Estimated by a model fitted to DFT

CuNbO3(021)/Li2Te(111) by ML-r2SCAN+rVV10 => ideal work of separation 0.75 J/m^2
CuAu(101)/TiO2(001) (anatase structure) interface by ML-r2SCAN+rVV10 (remark: this method failed a lab check: a work of adhesion's change between two substrates) => ideal work of separation 0.87 J/m^2